Machine-learning estimates, not calculations

surrogate HSE06 run on diamond-cubic Ge (Fd-3m), interstitial Cr next to interstitial O finished: binding energy (Cr(i)× + O(i)× → (Cr(i)–O(i))×, positive means attraction) = 0.57 eV
surrogate HSE06 run on 2H-MoS2 (P6_3/mmc), Fe-K pair (Fe(i)–K(i)) finished: binding energy (Fermi level at the valence band maximum, positive means attraction) = -0.61 eV
ML-estimated HSE06 run on InGaZnO4 (P2/m), interstitial Cr next to interstitial Zn, an ordered alloy finished: binding energy (neutral pair from neutral constituents, positive means attraction) = 0.82 eV
estimated HSE06 run on zinc-blende GaAs (F-43m), Al-Ni pair (Al(Ga)–Ni(i)) finished: binding energy (neutral pair from neutral constituents, positive means attraction) = 0.11 eV
ML-estimated HSE06 run on cubic diamond (C), vacancy-Mn pair (V(C)–Mn(i)) finished: binding energy (V(C)′ + Mn(i)× → (V(C)–Mn(i))′, positive means attraction) = 8.04 eV
ML-estimated HSE06 run on monoclinic HfO2, In-N pair (In(Hf)–N(i)) finished: binding energy (In(Hf)′ + N(i)′ → (In(Hf)–N(i))′′, positive means attraction) = -0.11 eV
ML-predicted HSE06 run on alpha-quartz GeO2 (P3121), interstitial H next to interstitial vanadium (V, which isn't a vacancy) finished: binding energy (Fermi level at the host's own trapped hole's level, positive means attraction) = -1.09 eV
estimated HSE06 run on zinc-blende SiGe (F-43m), Al on Si's site next to Sb on Si's site, an ordered alloy finished: binding energy (neutral pair from neutral constituents, positive means attraction) = 1.36 eV
estimated HSE06 run on alpha-Al2O3, La-K pair (La(Al)–K(i)) finished: binding energy (La(Al)•• + K(i)• → (La(Al)–K(i))•••, positive means attraction) = -0.23 eV
ML-estimated HSE06 run on wurtzite AlN, Fe-Mn pair (FeAl–MnAl) finished: binding energy (neutral pair from neutral constituents, positive means attraction) = 0.23 eV
ML-predicted HSE06 run on zinc-blende AlAs, P-H pair (P(Al)–H(i)) finished: binding energy (P(Al)• + H(i)′ → (P(Al)–H(i))×, positive means attraction) = 1.04 eV
estimated HSE06 run on alpha-quartz SiO2 (P3_221), Be-Be pair (BeSi–BeSi) finished: binding energy (neutral pair from neutral constituents, positive means attraction) = 2.48 eV
ML-predicted HSE06 run on cassiterite (SnO2), In-Co pair (In(Sn)–Co(i)) finished: binding energy (In(Sn)′ + Co(i)•• → (In(Sn)–Co(i))•, positive means attraction) = 1.16 eV
estimated HSE06 run on alpha-SnO (P4/nmm), C-S pair (CO–SO) finished: binding energy (C(O)× + S(O)× + h⁺ → (C(O)–S(O))•, positive means attraction) = 0.61 eV
surrogate HSE06 run on diamond cubic Si (Fd-3m), N-Mn pair (N(Si)–Mn(i)) finished: binding energy (N(Si)× + Mn(i)• → (N(Si)–Mn(i))•, positive means attraction) = 1.86 eV
estimated HSE06 run on wurtzite GaN (P63mc), La on Ga's site next to Y on Ga's site finished: binding energy (La(Ga)× + Y(Ga)× → (La(Ga)–Y(Ga))×, positive means attraction) = -0.05 eV